formula; space group; system; functional; remark; result
V2Si; I4/mcm; -; ML-r2SCAN, quasi-harmonic to first order; -; mean linear thermal expansion at 300 K by r2SCAN 7 10⁻⁶/K
Si20La16Y4O39.6N20.4 glass; -; -; ML-r²SCAN; a learned potential made the glass; formation energy -2.7 eV/atom
Si21.5Ta13.2O43.7N21.5 glass; -; -; ML-r²SCAN; a learned potential made the glass; formation energy -2.2 eV/atom
Mn4GeTe8; P312; -; ML-r²SCAN; -; plasma frequency 2.5 eV
triclinic K2Cu2Cl7; #2; temperature: 300; ML-r2SCAN+rVV10; -; mean lattice thermal conductivity with one isotope of each element at 300 K by the Boltzmann equation in r2SCAN 0.5 W/(m K)
cubic Rb3Li3CdCl8; #225; -; ML-r²SCAN; without LO-TO splitting; highest zone-center phonon frequency 320 cm-1
cubic Pm3Si; #221; (331) slab; ML-r²SCAN; -; surface energy 1.0 J/m2
cubic Fe3Ga; #225; (110) slab; ML-RPBE; -; adsorption energy of H by RPBE -0.6 eV
triclinic AgAu2F12; #2; -; ML-r2SCAN+rVV10; without LO-TO splitting; highest zone-center phonon frequency 682 cm-1
bcc Ta (110) on top of X1-La2SiO5 (100); -; -; ML-r2SCAN+rVV10; this method failed a lab check; work of separation 1.4 J/m²
monoclinic Fe5Ge3; #15; vacancy-mediated Fe self-diffusion, path: the easiest; ML-r2SCAN on a learned potential's paths; -; migration barrier 1.1 eV
rhombohedral RbNbS3; #167; -; ML-r2SCAN+rVV10, averaged at 300 K; -; mean hole mass 0.8 mₑ
orthorhombic MgMnO3; #63; (010) slab; ML-r2SCAN+U; -; surface energy 1.4 J/m2
1L ZrSe2 supported on IrO2 (110); -; -; ML-r2SCAN+rVV10; -; unrelaxed work of separation 0.4 J/m²
Ba2HfSe3(CN2); P-62m; -; ML-PBE0; -; static dielectric constant 14
junction between In0.125Ga0.875As0.8125Sb0.1875 and In0.5625Al0.4375As0.25P0.75, strained to InP (001); -; -; ML-HSE06 with spin–orbit coupling; this method failed a lab check; electron barrier from the first layer into the second 0.6 eV
amorphous Zr49Ca34Y17 oxide; -; -; ML-r2SCAN+rVV10; a learned potential made the glass; density 4.6 g/cm³
tetragonal TbBa2CuHgO5; #107; -; ML-r2SCAN+U; 4f levels left out; predicted band gap 1.1 eV
LuB2 on GaAs(001); -; -; ML-r²SCAN; -; interface energy 0.7 J/m²
CsRb3Mg2Cd2F12; Fm-3m; -; ML-r²SCAN; -; static dielectric constant 8
triclinic ordered Sm10Te19.5Se0.5Au; #1; (-121) slab; ML-RPBE; -; adsorption energy of C by RPBE 4.0 eV
tetragonal HfSnON2; #107; -; ML-r²SCAN; -; mean electron effective mass 0.3 m_e
rhombohedral ErScIn2O6; #146; -; ML-r²SCAN; -; electronic permittivity 4.2
1L GeS supported on TaSe2; -; -; ML-r2SCAN+rVV10 with HSE06 band edges; this method failed a lab check; electron barrier 2.1 eV